Estimates, from a fitted model

For each compound: ML-estimated band gap E_g [eV]; ML-estimated Young's modulus [GPa]
Cr2 Cs7 Hf2 I21: 1.70 16.7
Li1 Rb1 Se3 Zr1: 1.58 43.6
Al1 S2 Tl1: 2.74 40.5
NaZn4P3 (R-3m): 1.49 73
Ca2HgO5 (Pnma): 2.93 88
Ga1 In1 Mg1 Se4: 2.58 45.6
Ir0.7Sn0.3O2 (P42/mnm, no. 136): 0.98 249
Mo0.98Pd0.02S2: 1.79 95
Ga0.4Sb1.6Te0.15: 0.53 56
Ga1 O9 Sb1 Tb4: 3.87 143
B1 Cs3 N2: 2.56 19.6
Mn0.77Ni1.23P2S6: 1.70 48.8
Li1.9Na0.1O2: 3.12 111
Rb2MnS1.84O0.16: 2.79 29.5
Ba0.8Sr0.2AgAs: 0.66 78
KCr0.25Fe0.75O2: 2.06 78
Ga1 Na1 O12 P4 (P21/c, no. 14): 6.71 67
Ce0.7As0.3SI: 1.87 38.8
Cs1 Se4 Sm1 Sn1: 1.97 29.3
Fe1 Ni2 O6 Ta1: 2.18 228
La4 O15 Sr1 Zr4: 5.16 207
Sb2Hg0.1Te2.9: 0.32 46.4
Co2 Pr2 S3 Se2: 0.80 91
Cu2 Ge8 O19 Rb2: 3.18 80
B3 O1: 3.00 345
Cs1 In1 Se6 Si2: 2.39 29.9
Hg0.95Lu0.05O: 2.27 44.7
Mg2Cd0.7Sr0.3Te3: 2.59 32.6
H3 Sm1: 2.48 114
Cs0.95Na0.05K2Sb: 1.05 18.1
KBSi0.02H3.98: 7.01 18.1
SrGe3Te4O12: 3.86 71